Estimates, from a fitted model

# ML-estimated α_L [ppm/K]; ML-estimated formation energy [eV/at.]
Cu₁₂Sb₄Te₁₃: 14.2 -0.15
Al1.036Ni0.916Pd0.0023Pt0.0437: 13.5 -0.66
LaRh₁.₁₁Si₀.₈₉: 8.6 -1.00
Ti4Dy4WO17: 7.5 -3.44
Nd2PdO4 (P42/ncm): 9.9 -2.87
cubic Hf₀.₂Zr₀.₈C (Fm3̄m, #225): 7.1 -1.08
K₅Cr₂Ge₄IO₁₇: 16.6 -1.99
LaBaFeTeO6: 11.2 -2.45
Zr0.78Y0.22S1.962: 10.6 -1.85
KGaSiO4: 12.2 -2.72
KY(WSe₄)₂: 17.0 -0.82
NaSr₂Be₂Sb₃O₁₂: 10.8 -2.39
Rb₂ZrPb: 30.9 -0.13
RuI₃F₁₉: 28.5 -1.60
Cr₂Co₀.₆₉Ni₀.₃₁O₄: 7.9 -2.11
ZrCdF₆: 8.1 -3.42